Values estimated by a neural network for materials that may not exist (not simulated directly):

Formula  Theory  Remark  Result
a-Si–As–Sb–Te (33 at.% Si, 41 at.% As, 5 at.% Sb and 21 at.% Te)  ML-r²SCAN with HSE06's shift  a learned potential made the glass; this method failed a lab check  predicted Tauc gap 0.9 eV
tetragonal Ta2Se (001) on a monoclinic NbSb2 (001) substrate  ML-r²SCAN+rVV10  this method failed a lab check  work of separation 1.2 J/m²